{"compound": "BaY2F8", "space_group": "C2/m, #12", "method": "ML-r²SCAN", "ion-clamped dielectric constant (r²SCAN)": 2.5}
{"compound": "TlAlBr4", "space_group": "P21/c, #14", "method": "ML-r²SCAN", "high-frequency dielectric constant": 3.4}
{"compound": "Na5Hf2F13", "space_group": "C2/m, #12", "method": "ML-HSE06", "high-frequency dielectric constant": 2.0}
{"compound": "NF3·3HF", "space_group": "P1, #1", "method": "ML-HSE06", "high-frequency dielectric constant": 1.9}